Machine-learning estimates, not calculations

[estimated r²SCAN+rVV10] tetragonal YSi₂ (103) on top of HoRh (100): ideal work of separation = 3.84 J/m^2